Q: What does ML-DFT (r2SCAN) give for Ag6Cr2O7ClF3 (space group P3m1, trigonal) (remark: without LO-TO splitting)?
A: The highest zone-center phonon is 892 cm-1.

Task: estimate the ML-r²SCAN+rVV10 result for TiAsSe glass (atomic ratio Ti:As:Se = 80:6:14) (remark: a learned potential made the glass).
Answer: Young's modulus 106 GPa

Q: What does ML-DFT (r2SCAN) give for a (10-14) slab of Ba3Ca21P8I3F21 (space group R-3m, rhombohedral)?
A: The ionization potential is 3.34 eV.

Q: What does ML-DFT (r2SCAN) give for SrMgSi2P4 (space group I-4)?
A: The mean linear thermal expansion at 300 K is 8.2 ppm/K.